Estimates for ideal, clean interfaces

## C2/m HgCdO2 (100) covered by R-3m HgIn (11-20)
ML-predicted r²SCAN+rVV10 results
remark: this method failed a lab check: work of separation
work of separation: 0.9 J/m²

## I4/mmm TaNi2(110) on Fm-3m Al(111)
ML-predicted r²SCAN+rVV10 results
work of separation: 3.8 J/m²

## Fm-3m Pd(100) on Fd-3m LuRh2(100)
ML-predicted r²SCAN+rVV10 results
work of separation: 4.2 J/m²

## I4/mcm Zr2Ni (101) covered by P63/mmc Ru (10-11)
ML-predicted r²SCAN+rVV10 results
work of separation: 5.4 J/m²

## R-3m Y2C (0001) covered by P21/m Pt6Si5 (001)
ML-predicted r²SCAN+rVV10 results
work of separation: 4 J/m²

## Fm-3m MgO (100) covered by P63mc InN (10-10)
ML-predicted r²SCAN+rVV10 results
work of separation: 1.2 J/m²

## Pb (111)/NaF (110)
ML-predicted r²SCAN+rVV10 results
remark: this method failed a lab check: a work of adhesion's change between two substrates
work of separation: 0.3 J/m²

## P4/mmm NbIr (110) covered by Fm-3m VH2 (110)
ML-predicted r²SCAN+rVV10 results
work of separation: 4.3 J/m²